Estimated by a model fitted to DFT

beta-Si3N4 (space group P63/m), O_i defect next to Y at a site normally held by Si by surrogate HSE06 → pair binding energy for a Fermi level at the conduction band's bottom -3.15 eV
α-quartz SiO2 (space group P3221), As at a site normally held by O with one Hf atom in place of a host Si atom as its nearest neighbour by estimated HSE06 → complex binding energy for total charge 0 0.4 eV
Hf0.5Zr0.5O2 in hafnia's polar orthorhombic form, with Hf and Zr in alternate (001) planes, complex of Fe in place of one Zr atom and Mg substituting for Zr by surrogate HSE06 → binding energy, neutral complex from neutral partners 0.74 eV
monoclinic HfO2 (space group P21/c), nearest-neighbour pair of Be at an interstitial site and a single Zr atom replacing Hf by surrogate HSE06 → binding energy (positive if they attract) (Fermi level at mid-gap) 0.05 eV
InGaZnO4 (space group P2/m), substitutional Zn on the O site and Be at a site normally held by Zn side by side, an ordered alloy by ML-predicted HSE06 → binding energy (positive if they attract) (Be_Zn(0) + Zn_O(+2) → Be_Zn–Zn_O(+2)) 0.95 eV
4H-SiC, N_C substitutional defect immediately neighbouring O substituting for Si by estimated HSE06 → binding energy for all-neutral constituents 2.35 eV